formula	symmetry	functional	volume-normalised absorption cross-section of a small spherical particle in water over 400–700 nm [μm²/μm³]
Ni2SnAs2P2	P-1, triclinic	ML-r2SCAN meta-GGA	10.4